Approximate values: calculated results with some random noise added.

As for Li_i at the Si0.75Ge0.25/Si(001) heterointerface (1.69 x 10^14 cm^-2) (remark: the alloy is an ordered stand-in), the segregation energy (from the interior of Si) with approximate HSE06 hybrid DFT comes out at about -0.2 eV.
The electron barrier from the lower sheet into the upper obtained with approximate r2SCAN+rVV10 with HSE06 band edges for PtTe2 on Mo0.75W0.25Se2 is -0.13 eV.
The table lists the approximate r2SCAN (VASP, relaxed) shift of the electron barrier for the carbon impurity in an open-volume site of an amorphous Ti0.33Si0.67 contact film on silicon (site 1, empty coordination shell, sample 4) as about -0.2 eV.
The predicted transition level above valence band (0/-1) for a Mg substitutional on Si in 4H-silicon carbide (P6_3mc), using approximate r2SCAN meta-GGA, is about -0.06 eV.
Approximate r2SCAN meta-GGA | a vacancy of In next to a vacancy of O in bixbyite In2O3 (Ia-3) | lowest energy found relative to the nearest pair (charge -1, 4.98 Å apart) | 1.19 eV
Based on approximate r2SCAN meta-GGA, the upper bound on the migration barrier (in all three dimensions) for Li interstitial migration in zircon-type ZrSiO4 (q=+1) is estimated at about 1.4 eV.
The table lists the approximate r2SCAN meta-GGA upper bound on the migration barrier (within the (0 0 1) plane) for F interstitial migration in β-gallium oxide (q=-1) as about 1.75 eV.
In approximate HSE06 hybrid DFT, the partition energy (inside In0.5Al0.5As less inside In0.5Ga0.5As) associated with substitutional Ge on the Al, Ga or In site at the In0.5Al0.5As/In0.5Ga0.5As(001) heterointerface (1.44 x 10^14 cm^-2) is 0.13 eV.
The approximate HSE06 hybrid DFT value of the valence band offset (AlN less GaN) for the interface of AlN on GaN(0001) is -0.40 eV.
The activation energy of diffusion obtained with approximate r2SCAN meta-GGA for the Ag–vacancy pair moving on the W sublattice in bcc tungsten is 4.99 eV.
For tetragonal Bi2O2Se(101)/trigonal MgAl2C2(0001), we find the approximate r2SCAN+rVV10 with HSE06 band edges valence offset (film less substrate) to be about -1.10 eV.
Estimated binding energy (positive if they attract) (between neutral defects) for a pair made of a Zn substitutional on Al and a H interstitial in α-alumina (R-3c) (approximate HSE06 hybrid DFT): about 5.62 eV.
System: a Cd0.25Mg0.75S0.875Se0.125/Ge heterostructure, coherently strained to (110)-oriented Ge (remark: this method failed a lab check: barrier for electrons); functional: approximate HSE06 + spin-orbit coupling; electron barrier from the first layer into the second: about -0.12 eV.
For a system consisting of Bi_Ge or Bi_Si at the Si0.5Ge0.5/Si(111) interface (1.95 x 10^14 cm^-2) (remark: the alloy is an ordered stand-in), the approximate HSE06 hybrid DFT segregation energy (from the interior of Si0.5Ge0.5) is -0.07 eV.
As for a La substitutional on Hf in HZO (Pc, alloy with ordered site occupancy) (remark: the host may rearrange around La_Hf(+1); the host may rearrange around La_Hf(+2)), the transition level above valence band (+2/+1) with approximate HSE06 hybrid DFT comes out at about 0.56 eV.
The approximate HSE06 hybrid DFT data give the metastable transition level above valence band (0/-1) for W on Hf's site next to a vacancy of Hf in monoclinic HfO2 (P21/c) (remark: the host may rearrange around W_Hf–v_Hf(0); W_Hf–v_Hf can rearrange into a lower defect) as 1.26 eV.
As for a zinc divacancy in sphalerite zinc telluride (remark: v_Zn–v_Zn can rearrange into a lower defect), the binding energy (positive if they attract) (v_Zn(-2) + v_Zn(-1) → v_Zn–v_Zn(-3)) with approximate HSE06 hybrid DFT comes out at -0.10 eV.
Evaluating the hole barrier from the first layer into the second for an AlP0.125As0.875/In0.125Al0.3125Ga0.5625As0.6875P0.3125 heterostructure, coherently strained to (001)-oriented GaAs with approximate HSE06 + spin-orbit coupling gives 0.0 eV.
